Output of a DFT surrogate for real and hypothetical materials (not first-principles results)

Crystal	Space group	Functional	Remark	Result
YAgGe₂Se₄	Fmm2	ML-hybrid DFT (HSE06)	-	high-frequency dielectric constant ε_∞ 12.7
TiO₂(112) (I4₁/amd) with a Ti₃Al(0001) (P6₃/mmc) overlayer	-	ML-r²SCAN+rVV10 with HSE06 band edges	this method failed a lab check	n-type SBH 0.14 eV
Sb(HF2)F4	Fmmm	ML-hybrid DFT (HSE06)	-	high-frequency dielectric constant ε_∞ 1.92
Rh in Ta at 500 K	-	ML-DFT (r2SCAN)	-	ΔG_seg at grain boundaries -0.61 eV
ScRh₃/GaAs(110) Schottky contact	-	ML-DFT (r2SCAN)	-	interfacial energy -0.08 J/m²
ordered Li₀.₅Na₀.₅FeS₂	C2/m	ML-DFT (r2SCAN)	-	shear modulus μ 15.0 GPa
ScPt/4H-SiC(0001̄) Schottky contact	-	ML-r²SCAN with HSE06 band edges	this method failed a lab check	n-type SBH 1.68 eV
ScH₂Br	R3̄m	ML-r²SCAN+rVV10	-	average electron effective mass 1.03 m0